| crystal | theory | result |
|---|---|---|
| Al0.75Ga0.25As/Al0.3125Ga0.6875P on GaAs(001) | ML-HSE06+SOC | predicted band gap Eg of Al₀.₇₅Ga₀.₂₅As 2.0 eV |
| interface of InP₀.₅₆₂₅As₀.₄₃₇₅ with In₀.₆₂₅Al₀.₃₇₅As₀.₈₇₅Sb₀.₁₂₅, pseudomorphic on InAs(001) | ML-HSE06+SOC | predicted band gap Eg of InAs₀.₄₃₇₅P₀.₅₆₂₅ 0.7 eV |
| Si0.8125Ge0.1875/Si0.5Ge0.5 on Si0.25Ge0.75(110) | ML-HSE06+SOC | predicted band gap Eg of Si₀.₈₁₂₅Ge₀.₁₈₇₅ 0.9 eV |
| GaAs0.875P0.125/CdSe on In0.3125Ga0.6875As(110) | ML-HSE06+SOC | predicted band gap Eg of GaAs₀.₈₇₅P₀.₁₂₅ 0.9 eV |
| interface of GaSb₀.₃₇₅As₀.₆₂₅ with In₀.₇₅Al₀.₂₅As₀.₆₂₅P₀.₃₇₅, pseudomorphic on InAs(001) | ML-HSE06+SOC | predicted band gap Eg of GaAs₀.₆₂₅Sb₀.₃₇₅ 0.28 eV |
| AlAs0.875Sb0.125/AlAs0.5625Sb0.4375 on InP(001) | ML-HSE06+SOC | predicted band gap Eg of AlAs₀.₈₇₅Sb₀.₁₂₅ 1.5 eV |
| interface of InP₀.₆₈₇₅As₀.₃₁₂₅ with Al₀.₉₃₇₅In₀.₀₆₂₅Sb, pseudomorphic on GaSb(001) | ML-HSE06+SOC | predicted band gap Eg of InAs₀.₃₁₂₅P₀.₆₈₇₅ 0.7 eV |
| interface of Al₀.₆₂₅Ga₀.₃₇₅As₀.₅Sb₀.₅ with In₀.₀₆₂₅Al₀.₅₆₂₅Ga₀.₃₇₅As₀.₄₃₇₅Sb₀.₅₆₂₅, pseudomorphic on GaSb(110) | ML-HSE06+SOC | predicted band gap Eg of Al₀.₆₂₅Ga₀.₃₇₅As₀.₅Sb₀.₅ 1.0 eV |
| interface of Zn₀.₄₃₇₅Cd₀.₁₂₅Mg₀.₄₃₇₅S₀.₁₂₅Se₀.₈₁₂₅Te₀.₀₆₂₅ with Al₀.₈₁₂₅In₀.₁₈₇₅As, pseudomorphic on InP(110) | ML-HSE06+SOC | predicted band gap Eg of Zn₀.₄₃₇₅Cd₀.₁₂₅Mg₀.₄₃₇₅S₀.₁₂₅Se₀.₈₁₂₅Te₀.₀₆₂₅ 2.4 eV |
| interface of Ga₀.₈₇₅In₀.₁₂₅As with GaSb₀.₀₆₂₅As₀.₉₃₇₅, pseudomorphic on GaAs(001) | ML-HSE06+SOC | predicted band gap Eg of In₀.₁₂₅Ga₀.₈₇₅As 1.1 eV |
| interface of Al₀.₃₇₅Ga₀.₆₂₅P₀.₃₁₂₅Sb₀.₆₈₇₅ with Ga₀.₉₃₇₅In₀.₀₆₂₅Sb, pseudomorphic on InAs(001) | ML-HSE06+SOC | predicted band gap Eg of Al₀.₃₇₅Ga₀.₆₂₅P₀.₃₁₂₅Sb₀.₆₈₇₅ 0.9 eV |
| interface of In₀.₉₃₇₅Ga₀.₀₆₂₅As₀.₃₁₂₅P₀.₆₈₇₅ with aluminum phosphide, pseudomorphic on InP(110) | ML-HSE06+SOC | predicted band gap Eg of In₀.₉₃₇₅Ga₀.₀₆₂₅As₀.₃₁₂₅P₀.₆₈₇₅ 1.0 eV |
| interface of Al₀.₃₁₂₅Ga₀.₆₈₇₅As₀.₁₂₅P₀.₈₇₅ with gallium phosphide, pseudomorphic on GaP(110) | ML-HSE06+SOC | predicted band gap Eg of Al₀.₃₁₂₅Ga₀.₆₈₇₅As₀.₁₂₅P₀.₈₇₅ 2.0 eV |
| interface of In₀.₉₃₇₅Al₀.₀₆₂₅As₀.₃₇₅P₀.₆₂₅ with Ga₀.₄₃₇₅In₀.₅₆₂₅As, pseudomorphic on AlAs(001) | ML-HSE06+SOC | predicted band gap Eg of In₀.₉₃₇₅Al₀.₀₆₂₅As₀.₃₇₅P₀.₆₂₅ 1.1 eV |
| interface of In₀.₇₅Ga₀.₂₅As₀.₄₃₇₅P₀.₅₆₂₅ with Al₀.₄₃₇₅In₀.₅₆₂₅As, pseudomorphic on InP(001) | ML-HSE06+SOC | predicted band gap Eg of In₀.₇₅Ga₀.₂₅As₀.₄₃₇₅P₀.₅₆₂₅ 1.0 eV |
| interface of Ga₀.₁₈₇₅Al₀.₈₁₂₅P with Ga₀.₇₅Al₀.₂₅P, pseudomorphic on GaP(110) | ML-HSE06+SOC | predicted band gap Eg of Al₀.₈₁₂₅Ga₀.₁₈₇₅P 2.2 eV |
| interface of ZnSe₀.₈₁₂₅S₀.₁₈₇₅ with magnesium sulfide, pseudomorphic on ZnS₀.₀₆₂₅Se₀.₈₁₂₅Te₀.₁₂₅(110) | ML-HSE06+SOC | predicted band gap Eg of ZnS₀.₁₈₇₅Se₀.₈₁₂₅ 2.2 eV |
| In0.9375Al0.0625As0.625P0.375/In0.125Al0.875As0.25P0.75 on InAs(001) | ML-HSE06+SOC | predicted band gap Eg of In₀.₉₃₇₅Al₀.₀₆₂₅As₀.₆₂₅P₀.₃₇₅ 0.6 eV |
| interface of Ga₀.₅₆₂₅Al₀.₄₃₇₅As with Al₀.₂₅Ga₀.₇₅As₀.₇₅Sb₀.₂₅, pseudomorphic on AlP(110) | ML-HSE06+SOC | predicted band gap Eg of Al₀.₄₃₇₅Ga₀.₅₆₂₅As 1.4 eV |
| interface of In₀.₄₃₇₅Ga₀.₅₆₂₅As₀.₂₅Sb₀.₇₅ with indium arsenide, pseudomorphic on GaSb(110) | ML-HSE06+SOC | predicted band gap Eg of In₀.₄₃₇₅Ga₀.₅₆₂₅As₀.₂₅Sb₀.₇₅ 0.26 eV |
| interface of In₀.₃₁₂₅Ga₀.₆₈₇₅As₀.₂₅Sb₀.₇₅ with Ga₀.₉₃₇₅Al₀.₀₆₂₅Sb, pseudomorphic on InAs(001) | ML-HSE06+SOC | predicted band gap Eg of In₀.₃₁₂₅Ga₀.₆₈₇₅As₀.₂₅Sb₀.₇₅ 0.30 eV |
| interface of InP₀.₂₅As₀.₇₅ with In₀.₁₂₅Ga₀.₈₇₅As₀.₀₆₂₅Sb₀.₉₃₇₅, pseudomorphic on GaSb(001) | ML-HSE06+SOC | predicted band gap Eg of InAs₀.₇₅P₀.₂₅ 0.42 eV |
| interface of germanium with In₀.₀₆₂₅Ga₀.₉₃₇₅As₀.₃₇₅Sb₀.₆₂₅, pseudomorphic on GaAs(110) | ML-HSE06+SOC | predicted band gap Eg of Ge 0.7 eV |
| interface of zinc selenide with indium phosphide, pseudomorphic on GaAs(001) | ML-HSE06+SOC | predicted band gap Eg of ZnSe 2.3 eV |
| interface of indium phosphide with GaSb₀.₈₇₅P₀.₁₂₅, pseudomorphic on InP(001) | ML-HSE06+SOC | predicted band gap Eg of InP 1.4 eV |
| In0.1875Al0.1875Ga0.625As/In0.5Al0.375Ga0.125P on AlAs(001) | ML-HSE06+SOC | predicted band gap Eg of In₀.₁₈₇₅Al₀.₁₈₇₅Ga₀.₆₂₅As 1.3 eV |
| interface of ZnTe₀.₃₁₂₅Se₀.₆₈₇₅ with Al₀.₇₅Ga₀.₂₅As₀.₆₈₇₅Sb₀.₃₁₂₅, pseudomorphic on GaAs(001) | ML-HSE06+SOC | predicted band gap Eg of ZnSe₀.₆₈₇₅Te₀.₃₁₂₅ 1.8 eV |
| interface of Ga₀.₆₂₅Al₀.₃₇₅As with indium arsenide, pseudomorphic on GaP₀.₈₇₅Sb₀.₁₂₅(110) | ML-HSE06+SOC | predicted band gap Eg of Al₀.₃₇₅Ga₀.₆₂₅As 1.6 eV |
| interface of Ga₀.₈₇₅In₀.₁₂₅As with In₀.₂₅Al₀.₆₂₅Ga₀.₁₂₅P, pseudomorphic on In₀.₅Ga₀.₅P(001) | ML-HSE06+SOC | predicted band gap Eg of In₀.₁₂₅Ga₀.₈₇₅As 1.1 eV |
| interface of InP₀.₆₈₇₅As₀.₃₁₂₅ with indium phosphide, pseudomorphic on In₀.₁₂₅Al₀.₈₇₅Sb(110) | ML-HSE06+SOC | predicted band gap Eg of InAs₀.₃₁₂₅P₀.₆₈₇₅ 0.39 eV |
| interface of In₀.₂₅Ga₀.₇₅As₀.₃₁₂₅Sb₀.₆₈₇₅ with Ga₀.₄₃₇₅In₀.₅₆₂₅As, pseudomorphic on InP(001) | ML-HSE06+SOC | predicted band gap Eg of In₀.₂₅Ga₀.₇₅As₀.₃₁₂₅Sb₀.₆₈₇₅ 0.43 eV |
| interface of AlSb₀.₈₇₅P₀.₁₂₅ with CdSe₀.₃₁₂₅S₀.₆₈₇₅, pseudomorphic on InP(110) | ML-HSE06+SOC | predicted band gap Eg of AlP₀.₁₂₅Sb₀.₈₇₅ 1.0 eV |